orthorhombic AgLaBaTeS$_2$ (Cmcm, #63), Mg on the La site (MgLa), optimal growth conditions for forming the defect | ML-r2SCAN+rVV10 with HSE06 band edges (remark: further charges may be stable) | formation energy ΔE$_f$ with the Fermi level at the center of the bandgap 0.79 eV
Ga3AlN4 (Pm), Nd on Ga's site | an ML model of the study of a defect (r2SCAN, against HSE06's band edges) (remark: further charges may be stable) | E$_{form}$ (mid-gap Fermi level, growth conditions favoring the defect) 2.43 eV
tetragonal PrOBr (P4/nmm, #129), S on the Br site (SBr), optimal growth conditions for forming the defect | ML-r2SCAN+rVV10 with HSE06 band edges (remark: further charges may be stable) | formation energy ΔE$_f$ with the Fermi level at the center of the bandgap 0.39 eV
SrAl2O4 (Pnma), Sr vacancy | an ML model of the study of a defect (r2SCAN, against HSE06's band edges, with one trapped carrier's self-interaction removed) (remark: further charges may be stable) | E$_{form}$ (mid-gap Fermi level, growth conditions favoring the defect) -0.74 eV
orthorhombic SrB$_2$O$_4$ (Cccm, #66), interstitial H atom (H$_\text{i}$) | an ML model of the study of a defect (r2SCAN+rVV10, against HSE06's band edges) (remark: further charges may be stable) | E$_{form}$ (mid-gap Fermi level, growth conditions favoring the defect) 1.91 eV
ScInS3 (Cmc21), interstitial In, in the growth that favours it most | ML-r2SCAN with HSE06 band edges (remark: further charges may be stable) | formation energy ΔE$_f$ with the Fermi level at the center of the bandgap 1.03 eV
orthorhombic Ba$_5$B$_3$O$_9$F (Pnma, #62), Y on the Ba site (YBa), optimal growth conditions for forming the defect | ML-r2SCAN with HSE06 band edges (remark: further charges may be stable) | formation energy ΔE$_f$ with the Fermi level at the center of the bandgap -0.59 eV
monoclinic Be$_4$Hf$_8$C$_7$N$_4$ (P2$_1$, #4), Hf vacancy defect (VHf), optimal growth conditions for forming the defect | ML-r2SCAN with HSE06 band edges (remark: further charges may be stable) | formation energy ΔE$_f$ with the Fermi level at the center of the bandgap 5.68 eV
Ca5Ga6O14 (Cmc21), Mg on Ga's site, in the growth that favours it most | ML-r2SCAN with HSE06 band edges (remark: further charges may be stable) | formation energy ΔE$_f$ with the Fermi level at the center of the bandgap 0.82 eV
orthorhombic potassium copper niobium selenide (KCu$_2$NbSe$_4$) (Ama2, #40), F on the Se site (FSe), optimal growth conditions for forming the defect | ML-r2SCAN+rVV10 with HSE06 band edges (remark: further charges may be stable) | formation energy ΔE$_f$ with the Fermi level at the center of the bandgap 1.63 eV
orthorhombic cesium nickel selenide (Cs$_2$Ni$_3$Se$_4$) (Ibam, #72), interstitial Ni (Ni$_\text{i}$), optimal growth conditions for forming the defect | ML-r2SCAN+rVV10 with HSE06 band edges (remark: further charges may be stable) | formation energy ΔE$_f$ with the Fermi level at the center of the bandgap 1.31 eV
orthorhombic Li$_2$Mg$_2$S$_3$O$_{12}$ (Pbcn, #60), Cl on the O site (ClO), optimal growth conditions for forming the defect | ML-r2SCAN with HSE06 band edges (remark: further charges may be stable) | formation energy ΔE$_f$ with the Fermi level at the center of the bandgap 2.18 eV
rhombohedral GaZnPS (R3m, #160), Te on the P site (TeP) | an ML model of the study of a defect (r2SCAN, against HSE06's band edges, with one trapped carrier's self-interaction removed) (remark: further charges may be stable) | E$_{form}$ (mid-gap Fermi level, growth conditions favoring the defect) 1.04 eV
orthorhombic barium tin sulfide (BaSnS$_3$) (Pnma, #62), interstitial H atom (H$_\text{i}$), optimal growth conditions for forming the defect | ML-r2SCAN+rVV10 with HSE06 band edges (remark: further charges may be stable) | formation energy ΔE$_f$ with the Fermi level at the center of the bandgap 0.63 eV
LuNbO4 (C2/c), V on Nb's site | an ML model of the study of a defect (r2SCAN, against HSE06's band edges) (remark: further charges may be stable) | E$_{form}$ (mid-gap Fermi level, growth conditions favoring the defect) -0.01 eV
monoclinic AsS$_2$ (P2$_1$, #4), P on the As site (PAs) | an ML model of the study of a defect (r2SCAN+rVV10, against HSE06's band edges) (remark: further charges may be stable) | E$_{form}$ (mid-gap Fermi level, growth conditions favoring the defect) 0.10 eV
TmSc₃O₆ (P2₁/m), Pb replacing Tm | an ML model of the study of a defect (r2SCAN, against HSE06's band edges, with one trapped carrier's self-interaction removed) (remark: further charges may be stable) | E$_{form}$ (mid-gap Fermi level, growth conditions favoring the defect) 0.87 eV
tetragonal nickel zirconium tungsten nitride (NiZrWN$_4$) (P4$_1$22, #91), interstitial N (N$_\text{i}$), optimal growth conditions for forming the defect | ML-r2SCAN with HSE06 band edges (remark: further charges may be stable) | formation energy ΔE$_f$ with the Fermi level at the center of the bandgap 3.24 eV
Ca5SiO4(PO4)2 (P212121), interstitial O, in the growth that favours it most | ML-r2SCAN with HSE06 band edges (remark: further charges may be stable) | formation energy ΔE$_f$ with the Fermi level at the center of the bandgap 1.56 eV
triclinic magnesium molybdenum sulfide (MgMo$_3$S$_4$) (P$\bar{1}$, #2), Li on the S site (LiS), optimal growth conditions for forming the defect | ML-r2SCAN with HSE06 band edges (remark: further charges may be stable) | formation energy ΔE$_f$ with the Fermi level at the center of the bandgap 2.18 eV
monoclinic SnKPS$_4$ (P2$_1$/c, #14), interstitial S (S$_\text{i}$), optimal growth conditions for forming the defect | ML-r2SCAN with HSE06 band edges (remark: further charges may be stable) | formation energy ΔE$_f$ with the Fermi level at the center of the bandgap 0.58 eV
cubic cadmium zinc selenide (CdZn$_3$Se$_4$) (P$\bar{4}$3m, #215), In on the Cd site (InCd), optimal growth conditions for forming the defect | ML-r2SCAN+rVV10 with HSE06 band edges (remark: further charges may be stable) | formation energy ΔE$_f$ with the Fermi level at the center of the bandgap -0.27 eV
RbNbMoO6 (P3), Ba on Rb's site, in the growth that favours it most | ML-r2SCAN with HSE06 band edges (remark: further charges may be stable) | formation energy ΔE$_f$ with the Fermi level at the center of the bandgap -0.95 eV
B2O4Zn (Fd-3m, No. 227), B-site vacancy, under the most favorable growth conditions for the defect | ML-r2SCAN with HSE06 band edges (remark: further charges may be stable) | formation energy ΔE$_f$ with the Fermi level at the center of the bandgap 3.20 eV
orthorhombic Sc$_3$O$_4$Cl (Cmcm, #63), interstitial Cl (Cl$_\text{i}$), optimal growth conditions for forming the defect | ML-r2SCAN with HSE06 band edges (remark: further charges may be stable) | formation energy ΔE$_f$ with the Fermi level at the center of the bandgap 1.63 eV
orthorhombic BeSiAsP (I2$_1$2$_1$2$_1$, #24), Al on the Be site (AlBe), optimal growth conditions for forming the defect | ML-r2SCAN with HSE06 band edges (remark: further charges may be stable) | formation energy ΔE$_f$ with the Fermi level at the center of the bandgap 0.31 eV
orthorhombic tungsten molybdenum oxide (WMoO$_6$) (Amm2, #38), Nb on the W site (NbW) | an ML model of the study of a defect (r2SCAN, against HSE06's band edges) (remark: further charges may be stable) | E$_{form}$ (mid-gap Fermi level, growth conditions favoring the defect) 1.46 eV
cubic zinc beryllium selenide (ZnBe$_3$Se$_4$) (P$\bar{4}$3m, #215), Ce on the Zn site (CeZn), optimal growth conditions for forming the defect | ML-r2SCAN with HSE06 band edges (remark: further charges may be stable) | formation energy ΔE$_f$ with the Fermi level at the center of the bandgap 3.49 eV
orthorhombic Sr$_2$GeO$_4$ (Pna2$_1$, #33), interstitial Al atom (Al$_\text{i}$), optimal growth conditions for forming the defect | ML-r2SCAN with HSE06 band edges (remark: further charges may be stable) | formation energy ΔE$_f$ with the Fermi level at the center of the bandgap 2.39 eV
orthorhombic calcium zirconium oxide (CaZrO$_3$) (Pnma, #62), interstitial Sc atom (Sc$_\text{i}$) | an ML model of the study of a defect (r2SCAN, against HSE06's band edges, with one trapped carrier's self-interaction removed) (remark: further charges may be stable) | E$_{form}$ (mid-gap Fermi level, growth conditions favoring the defect) -0.60 eV
VO(PO4) (P4/n), F on O's site, in the growth that favours it most | ML-r2SCAN+rVV10 with HSE06 band edges (remark: further charges may be stable) | formation energy ΔE$_f$ with the Fermi level at the center of the bandgap -0.25 eV
K3LaAs2 (Ibam), La on As's site, in the growth that favours it most | ML-r2SCAN with HSE06 band edges (remark: further charges may be stable) | formation energy ΔE$_f$ with the Fermi level at the center of the bandgap 2.30 eV